CrCuO₄RuS₄W (space group #15) by ML-HSE => estimated VBM–CBM gap 0.41 eV
Pb₀.₅Ba₀.₅HfO₃/YScO₃ heterostructure, strained to LaScO₃ (001) by an ML model of a dielectric-dependent hybrid+SOC (remark: this method failed a lab check) => conduction-band offset (second layer minus the first layer) 1.94 eV